Learned estimates of DFT results:

Formula; Functional; Remark; Electron barrier [eV]
YSi(010)/Sc2O3(110) contact; ML-r2SCAN+rVV10 with HSE06 band edges; this method failed a lab check; 1.1